Neural-network predictions for possibly hypothetical materials (not calculations):

ML-r²SCAN+rVV10 with HSE06 band edges gives Pm-3m SrTiO3(110) on Pnma YScO3(100) a VBM of SrTiO3 relative to YScO3 of 0.19 eV. ML-r²SCAN+rVV10 with HSE06 band edges gives a NaInS2(10-14) (R-3m)/SnS2(0001) (P-3m1) heterostructure a VBM of NaInS2 relative to SnS2 of 1.27 eV. ML-r²SCAN+rVV10 with HSE06 band edges gives a CrSi2(10-10) (P6222)/InP(100) (F-43m) heterostructure a VBM of CrSi2 relative to InP of 0.51 eV. ML-r²SCAN+rVV10 with HSE06 band edges predicts that a CdTe(110) (F-43m)/La3TaO7(110) (Cmcm) heterostructure has a VBM of CdTe relative to La3TaO7 of 1.38 eV.